{"formula": "NaSr3InSbAsTe2", "sg": "P21/c", "case": "neutral Te vacancy, Te-rich", "xc": "ML-r²SCAN+rVV10", "E_form [eV]": 4.43}
{"formula": "SrCuSn2Se4", "sg": "Cmcm", "case": "neutral Se vacancy, Se-rich", "xc": "ML-r²SCAN+rVV10", "E_form [eV]": 1.47}
{"formula": "GaRu2Te2", "sg": "I4/mmm, no. 139", "case": "neutral vacant Te site (Va_Te), Te-rich", "xc": "ML-r2SCAN", "E_form [eV]": 2.48}
{"formula": "LaPtBi", "sg": "P63mc", "case": "neutral Pt vacancy, Pt-rich", "xc": "ML-PBEsol", "E_form [eV]": 1.03}